These calculated values have been blurred a little, so none is exact

Formula & Symmetry & System & Functional & Remark & Result \\
\hline
diamond cubic Si & Fd-3m & Zn on Si's site next to interstitial Na & approximate HSE & at or just beyond a band edge in HSE06 & transition level above valence band (+1/0) 0.19 eV \\
cubic yttrium oxide & - & hafnium-hydrogen pair (Hf_Y–Hᵢ) & approximate HSE & - & transition level above valence band (+2/0) 2.96 eV \\
4H-silicon carbide & - & titanium-vacancy pair (Ti_Si–Va_C) & approximate HSE & - & transition level above valence band (+2/+1) 0.79 eV \\
hexagonal La2O3 & P-3m1 & interstitial H & approximate HSE & - & transition level above valence band (+1/-1) 3.12 eV \\